Approximate values from a learned model for materials that may not exist (not first-principles results):

tetragonal CaMg30CoO32 in No. 123 / ML-r2SCAN meta-GGA / estimated band gap: 1.9 eV